{"formula": "amorphous Zr0.64Hf0.2Al0.16O1.92", "xc": "ML-r2SCAN with HSE06's shift", "remark": "a learned potential made the glass; this method failed a lab check", "predicted Tauc gap [eV]": 5.20}
{"formula": "amorphous Hf42La27Ti16Al15 oxide", "xc": "ML-r2SCAN with HSE06's shift", "remark": "a learned potential made the glass; this method failed a lab check", "predicted Tauc gap [eV]": 4.54}
{"formula": "amorphous Hf0.43Al0.29Ta0.28O1.995", "xc": "ML-r2SCAN with HSE06's shift", "remark": "a learned potential made the glass; this method failed a lab check", "predicted Tauc gap [eV]": 4.97}
{"formula": "amorphous As82Ga6Si12", "xc": "ML-r2SCAN with HSE06's shift", "remark": "a learned potential made the glass; this method failed a lab check", "predicted Tauc gap [eV]": 1.10}